Estimated by a model fitted to DFT

Compound	Symmetry	Case	Functional	Result
θ-Al2O3	-	Ti replacing an Al atom beside Sc substituting for Al	ML-predicted HSE06	fixed-charge binding energy (q = -1) 0.31 eV
monoclinic HfO2	P21/c	interstitial Cu atom next to Na substituting for Hf	estimated HSE06	binding energy of the -1 complex 2.31 eV
wurtzite GaN	P63mc	single As atom replacing Ga as a nearest neighbour of one Mn atom in place of a host Ga atom	surrogate HSE06	complex binding energy for total charge +1 1.14 eV
4H-SiC	P63mc	nearest-neighbour configuration of one Cl atom in an interstitial position and Be on the Si sublattice	surrogate HSE06	binding energy evaluated at the conduction band's bottom 1.09 eV
h-BN	-	Br on N's site next to Si on B's site	ML-predicted HSE06	binding energy associated with Br_N(+2) + Si_B(+1) → Br_N–Si_B(+3) -1.73 eV